At the ML-DFT-r2SCAN level, Sc<sub>6</sub>Pd<sub>5</sub>Au intermetallic (space group Cmmm, orthorhombic) shows an interband ε2 (2 eV) of 4.75. According to ML-DFT-r2SCAN, Y2VSn (space group P4/mmm) has an interband ε2 (2 eV) of 17.7. According to ML-DFT-r2SCAN, V<sub>6</sub>AuSb (vanadium gold antimonide) (space group Pm-3, cubic) has an interband ε2 (2 eV) of 29.2. At the ML-DFT-r2SCAN level, SrMgSn<sub>2</sub> intermetallic (space group Cmcm, orthorhombic) shows an interband ε2 (2 eV) of 17.8. At the ML-DFT-r2SCAN level, ScAg<sub>3</sub>In<sub>2</sub> intermetallic (space group P4/mmm, tetragonal) shows an interband ε2 (2 eV) of 18.4. At the ML-DFT-r2SCAN level, Y<sub>2</sub>CuSi<sub>7</sub> (yttrium copper silicide) (space group P4mm, tetragonal) shows an interband ε2 (2 eV) of 28.1. At the ML-DFT-r2SCAN level, ordered PdGa<sub>0.75</sub>Al<sub>0.25</sub> (space group R3, rhombohedral) shows an interband ε2 (2 eV) of 23.7. At the ML-DFT-r2SCAN level, Cr<sub>6</sub>PtC<sub>4</sub> (chromium platinum carbide) (space group Cmcm, orthorhombic) shows an interband ε2 (2 eV) of 23.0. At the ML-DFT-r2SCAN level, tetragonal NdCo2P2 (space group No. 139) shows an interband ε2 (2 eV) of 13.3. According to ML-DFT-r2SCAN, Sc<sub>4</sub>CoGa intermetallic (space group I422, tetragonal) has an interband ε2 (2 eV) of 16.8. At the ML-DFT-r2SCAN level, MnIrZn<sub>2</sub> intermetallic (space group I-4m2, tetragonal) shows an interband ε2 (2 eV) of 22.0. According to ML-DFT-r2SCAN, MgIn<sub>2</sub>Ga<sub>3</sub> intermetallic (space group C2/c, monoclinic) has an interband ε2 (2 eV) of 19.9. At the ML-DFT-r2SCAN level, Ni<sub>8</sub>Sn<sub>2</sub>Si (nickel tin silicide) (space group Immm, orthorhombic) shows an interband ε2 (2 eV) of 14.8. At the ML-DFT-r2SCAN level, Sc<sub>3</sub>HGa<sub>4</sub> (space group Pmmm, orthorhombic) shows an interband ε2 (2 eV) of 24.0. According to ML-DFT-r2SCAN, Ba<sub>3</sub>ZnGa<sub>9</sub>Ni<sub>2</sub>Ag<sub>4</sub> (space group Immm, orthorhombic) has an interband ε2 (2 eV) of 18.2. According to ML-r²SCAN+rVV10, Sr<sub>2</sub>Au<sub>3</sub>InSb<sub>4</sub> (strontium gold indium antimonide) (space group P-4m2, tetragonal) has an interband ε2 (2 eV) of 17.7. At the ML-DFT-r2SCAN level, La<sub>3</sub>Pt<sub>4</sub>Ta<sub>2</sub> intermetallic (space group C2/m, monoclinic) shows an interband ε2 (2 eV) of 18.5. According to ML-r²SCAN+rVV10, Tl3Bi2 (space group R-3c) has an interband ε2 (2 eV) of 26.9. According to ML-DFT-r2SCAN, ScHf<sub>14</sub>Cu intermetallic (space group P4/mmm, tetragonal) has an interband ε2 (2 eV) of 17.5. According to ML-DFT-r2SCAN, Li<sub>3</sub>Pt<sub>3</sub>As<sub>2</sub> (lithium platinum arsenide) (space group Cmcm, orthorhombic) has an interband ε2 (2 eV) of 12.6. At the ML-DFT-r2SCAN level, ScV<sub>2</sub>Zn<sub>3</sub> intermetallic (space group Cmmm, orthorhombic) shows an interband ε2 (2 eV) of 21.8. According to ML-DFT-r2SCAN, BaMg3Au (space group Pm-3m) has an interband ε2 (2 eV) of 19.8. According to ML-DFT-r2SCAN, ZrRh<sub>3</sub>Pd<sub>2</sub> intermetallic (space group Cmmm, orthorhombic) has an interband ε2 (2 eV) of 24.7. At the ML-DFT-r2SCAN level, Mg2Zn3Ni2PRu2 (space group P-3m1) shows an interband ε2 (2 eV) of 18.9. According to ML-DFT-r2SCAN, ordered RuGe<sub>0.5</sub>Si<sub>0.5</sub> (space group P2<sub>1</sub>/m, monoclinic) has an interband ε2 (2 eV) of 13.3. According to ML-DFT-r2SCAN, InSc<sub>2</sub>S<sub>4</sub> (indium scandium sulfide) (space group Fd-3m, cubic) has an interband ε2 (2 eV) of 0.92. According to ML-DFT-r2SCAN, Zn<sub>2</sub>Rh intermetallic (space group Cmcm, orthorhombic) has an interband ε2 (2 eV) of 18.6. At the ML-DFT-r2SCAN level, Ca2Pd4Pt (space group I-4m2) shows an interband ε2 (2 eV) of 16.4. At the ML-DFT-r2SCAN level, La<sub>4</sub>GeMo<sub>9</sub>As<sub>2</sub>Rh<sub>4</sub> (space group Cm, monoclinic) shows an interband ε2 (2 eV) of 28.8. According to ML-DFT-r2SCAN, Cu<sub>3</sub>Ga<sub>4</sub> intermetallic (space group P-1, triclinic) has an interband ε2 (2 eV) of 27.1. According to ML-DFT-r2SCAN, BaMgAg intermetallic (space group P2<sub>1</sub>/c, monoclinic) has an interband ε2 (2 eV) of 9.5. According to ML-DFT-r2SCAN, La<sub>2</sub>Cu<sub>2</sub>Mg intermetallic (space group C2/c, monoclinic) has an interband ε2 (2 eV) of 15.4.